formula, symmetry, system, theory, remark, result
amorphous gallium niobate/4H-SiC heterojunction, -, -, ML-r2SCAN with hybrid band edges, a learned potential made the glass; this method failed a lab check, electron barrier 0.03 eV
MgBeSn2As4, No. 82, interstitial H atom (H_i), "an ML model of the study of a defect (r2SCAN+rVV10, against HSE06's band edges)", further charges may be stable, "defect's formation energy in mid-gap, under the growth that favours it 1.65 eV"
In4Te7Se3, No. 10, -, ML-r2SCAN+rVV10, -, bulk modulus 21.1 GPa
"InGaAs (56.25% In)/InGaAs (31.25% In) interface, coherently strained to (001)-oriented In0.375Ga0.625As", -, -, ML-HSE06+SOC, this method failed a lab check, electron barrier from the first layer into the second 0.07 eV
Ac6Sb5F3, No. 13, -, ML-G0W0 with spin-orbit coupling, -, estimated band gap 0.61 eV
hexagonal boron nitride (0001) with an iridium(111) overlayer, -, -, ML-r2SCAN+rVV10 with HSE06 band edges, this method failed a lab check, electron barrier 3.63 eV
(001) Hf5Zr3Ta8N16 surface, No. 42, -, ML-DFT (r2SCAN), -, work function 3.57 eV
(001) CuIrTe2 surface, No. 11, -, ML-DFT (r2SCAN), -, work function 4.60 eV